Surrogate-model predictions

Q: What does ML-predicted r²SCAN+rVV10 give for RuAl(110) [Pm3̄m]/RbHoSe₂(101̄4) [R3̄m] (remark: this method failed a lab check: work of separation)?
A: The work per unit area to separate the interface into two free surfaces is 1.3 J m-2.

Q: What does ML-predicted r²SCAN+rVV10 give for KNdS₂(101̄4) [R3̄m]/Cu₂ZnSiTe₄(110) [I4̄2m]?
A: The work per unit area to separate the interface into two free surfaces is 0.5 J m-2.

Task: estimate the ML-predicted r²SCAN+rVV10 result for RbI(110) [Fm3̄m]/Ca₂Al₂O₅(010) [Ima2].
Answer: work per unit area to separate the interface into two free surfaces 0.7 J m-2

Task: estimate the ML-predicted r²SCAN+rVV10 result for TmAu(100) [Pm3̄m]/FeSn(101̄0) [P6/mmm].
Answer: work per unit area to separate the interface into two free surfaces 2.8 J m-2

Q: What does ML-predicted r²SCAN+rVV10 give for Mg(101̄0) [P6₃/mmc]/SrO(100) [Fm3̄m] (remark: this method failed a lab check: work of separation)?
A: The work per unit area to separate the interface into two free surfaces is 0.6 J m-2.

Task: estimate the ML-predicted r²SCAN+rVV10 result for P63/m Nb3Te4(10-10) on P63/mmc Os(0001).
Answer: work per unit area to separate the interface into two free surfaces 2.2 J m-2

Task: estimate the ML-predicted r²SCAN+rVV10 result for LaPb₃(100) [Pm3̄m]/Ag(111) [Fm3̄m].
Answer: work per unit area to separate the interface into two free surfaces 1.6 J m-2

Q: What does ML-predicted r²SCAN+rVV10 give for Sm₂O₂Se(011̄1) [P3̄m1]/SrTiN₂(001) [P4/nmm]?
A: The work per unit area to separate the interface into two free surfaces is 0.8 J m-2.

Q: What does ML-predicted r²SCAN+rVV10 give for the Cd(0001)/rutile-structured ZnF₂(100) interface (remark: this method has passed no lab check, and failed one on pairs that react)?
A: The reversible work per unit area to separate the interface into two free surfaces is 0.4 J m-2.

Q: What does ML-predicted r²SCAN+rVV10 give for P6222 NbGe2(10-11) on Fm-3m TiC(100)?
A: The work per unit area to separate the interface into two free surfaces is 2 J m-2.

Task: estimate the ML-predicted r²SCAN+rVV10 result for Cr₃C₂(001) [Pnma]/SrPd₅(101̄0) [P6/mmm].
Answer: work per unit area to separate the interface into two free surfaces 4.1 J m-2

Q: What does ML-predicted r²SCAN+rVV10 give for R32 Ni3S2(10-11) on Pm-3m MgAg(100)?
A: The work per unit area to separate the interface into two free surfaces is 1.8 J m-2.

Task: estimate the ML-predicted r²SCAN+rVV10 result for Fm-3m LaSe(100) on Im-3m V(111).
Answer: work per unit area to separate the interface into two free surfaces 2 J m-2

Q: What does ML-predicted r²SCAN+rVV10 give for Pd(111) [Fm3̄m]/NbN(101̄1) [P6̄m2]?
A: The work per unit area to separate the interface into two free surfaces is 4.5 J m-2.

Task: estimate the ML-predicted r²SCAN+rVV10 result for Co₂AlSi₂(0001) [P3̄m1]/SrHg(100) [Pm3̄m].
Answer: work per unit area to separate the interface into two free surfaces 2.3 J m-2

Q: What does ML-predicted r²SCAN+rVV10 give for YRh₂(111) [Fd3̄m]/RbTbS₂(101̄4) [R3̄m] (remark: this method failed a lab check: work of separation)?
A: The work per unit area to separate the interface into two free surfaces is 1.6 J m-2.